Surrogate-model predictions

estimated HSE06 run on HfO2 (space group Pca21), I_O-Mg_Hf complex (remark: shallow levels aren't counted) finished: transition level above valence band (-1/-3) = 5.55 eV
ML-predicted HSE06 run on monoclinic ZrO2, complex of the Cl-on-O substitution and the Mo-on-Zr substitution at nearest-neighbour separation (remark: shallow levels aren't counted) finished: location of ε(+5/+3) above the valence band edge = 0.17 eV
ML-HSE06 run on diamond-cubic Ge (space group Fd-3m), Cl atom occupying a Ge site next to an O interstitial (remark: shallow levels aren't counted) finished: +3/+2 level, VBM-referenced = 0.06 eV
ML-predicted HSE06 run on corundum (Al2O3), Fe_Al substitutional defect as a nearest neighbour of Zr substituting for Al (remark: shallow levels aren't counted) finished: thermodynamic -2/-3 level above the valence band = 7.88 eV
ML-predicted HSE06 run on 4H-SiC (space group P63mc), Ge substituting for Si next to Ni at a C site (remark: shallow levels aren't counted) finished: energy of the 0/-1 transition above the valence band top = 1.97 eV
ML-HSE06 run on silicon, complex of a Cr atom at an interstitial site and an extra, interstitial Si atom (remark: shallow levels aren't counted) finished: transition level above valence band (+1/0) = 0.42 eV
estimated HSE06 run on wurtzite GaN (space group P63mc), Y_Ga substitutional defect and a single O interstitial side by side (remark: shallow levels aren't counted) finished: (0/-2) level measured from the valence band maximum = 2.45 eV
ML-estimated HSE06 run on alpha-quartz SiO2, C on the O site paired with Li at a Si site (remark: shallow levels aren't counted) finished: thermodynamic +2/+1 level above the valence band = 2.84 eV
ML-HSE06 run on h-BN (space group P63/mmc), single Zn atom replacing B immediately neighbouring Ta substituting for B (remark: shallow levels aren't counted) finished: thermodynamic charge transition level (+1/0) from the valence band = 3.13 eV
estimated HSE06 run on Hf0.5Zr0.5O2 in hafnia's polar orthorhombic form, with Hf and Zr in alternate (001) planes, Sb on the Hf sublattice paired with a single N atom replacing O at nearest-neighbour distance (remark: shallow levels aren't counted) finished: position of the +6/+4 level above the VBM = 0.91 eV
ML-HSE06 run on wurtzite AlN (space group P63mc), molybdenum at an aluminum site beside germanium at an aluminum site (remark: shallow levels aren't counted) finished: +2/+1 level relative to the VBM = 2.85 eV
surrogate HSE06 run on C (space group Fd-3m), S at a C site paired with a Be interstitial (remark: shallow levels aren't counted) finished: location of ε(+3/+2) above the valence band edge = 0.16 eV